Surrogate-model predictions

We ran estimated r2SCAN+rVV10 on I4/mcm Ni2B(101) on I4/mmm NbPd3(001) and found that its work of separation is 4.5 J/m². We ran estimated r2SCAN+rVV10 on C2/m CuAl(001) on P63/mmc AgAlO2(10-10) (remark: this method failed a lab check: work of separation) and found that its work of separation is 1.8 J/m². We ran estimated r2SCAN+rVV10 on tetragonal W₂B(001) grown on tetragonal Hf₅Te₄(110) and found that its work of separation is 2.4 J/m². We ran estimated r2SCAN+rVV10 on I4/mmm TiH2(101) on I4/mcm Hf2Ge(101) and found that its work of separation is 2.3 J/m². When full-Heusler Co₂MnGe(100) grown on cubic Ge(111) is calculated with estimated r2SCAN+rVV10 (remark: this method failed a lab check: work of separation), the work of separation is 3 J/m². When tetragonal Nb₃Si₂(100) grown on cubic Co₂MnSi(111) is calculated with estimated r2SCAN+rVV10, the work of separation is 4.7 J/m². When cubic LaPb₃(110) grown on face-centered cubic Ac(111) is calculated with estimated r2SCAN+rVV10, the work of separation is 1.8 J/m². When monoclinic CaGa₄O₇(100) grown on orthorhombic SiS₂(100) is calculated with estimated r2SCAN+rVV10, the work of separation is 0.4 J/m². When NaCl-type KH(100) grown on hexagonal ZnS(101̄0) [4H polytype] is calculated with estimated r2SCAN+rVV10, the work of separation is 0.8 J/m². We ran estimated r2SCAN+rVV10 on rhombohedral PtTe(0001) grown on orthorhombic SrCaGe(100) (remark: this method failed a lab check: work of separation) and found that its work of separation is 1 J/m². When cubic IrP₃(100) grown on cubic KMgF₃(100) is calculated with estimated r2SCAN+rVV10, the work of separation is 0.3 J/m². When I4/mcm Hf2Ge(101) on P3121 BaZnO2(10-10) is calculated with estimated r2SCAN+rVV10 (remark: this method failed a lab check: work of separation), the work of separation is 2.7 J/m².